ML estimates for real and hypothetical materials (not calculations)

Within ML-r2SCAN meta-GGA, crystalline IrNi on amorphous HfO2 with 4.5 O/nm² between them (remark: a learned potential made the glass; this method failed a lab check) is found to have a metal gate effective work function of 5.45 eV. amorphous In16Te68As16 was studied in ML-r2SCAN+rVV10 (remark: a learned potential made the glass), where its E<sub>form</sub> equals -0.06 eV/atom. monoclinic hafnium carbonate (space group C2/c, #15) was studied in ML-r2SCAN meta-GGA, where its m<sub>h</sub> equals 3.00 mₑ. tetragonal Al<sub>5</sub>Ni<sub>4</sub>Nb (space group P4/mmm, #123) was studied in ML-r2SCAN meta-GGA, where its bare plasma frequency ω<sub>pl</sub> equals 4.92 eV.